ML-HSE06 with spin–orbit coupling gives the In0.4375Ga0.5625As0.75P0.25–Al0.25Ga0.75As0.625P0.375 heterointerface, pseudomorphic on In0.125Al0.875Sb(001) (remark: this method failed a lab check) a band offset CBM(Al0.25Ga0.75As0.625P0.375) − CBM(In0.4375Ga0.5625As0.75P0.25) of 0.30 eV.
ML-r2SCAN with HSE06 band edges gives V_Rb in RbBiS2 in R-3m (remark: further charges may be stable) a (0/-) thermodynamic transition level above the valence band edge of 0.19 eV.